Machine-learning estimates, not calculations

Within surrogate r2SCAN+rVV10, Co<sub>2</sub>MnAl(111) [Fm-3m]/Co<sub>2</sub>MnGe(111) [Fm-3m] is found to have a work per unit area to separate the interface into two free surfaces of 6 J m-2.

Within surrogate r2SCAN+rVV10, KAuO<sub>2</sub>(010) [Pmmm]/BeTe(110) [F-43m] is found to have a work per unit area to separate the interface into two free surfaces of 0.24 J m-2.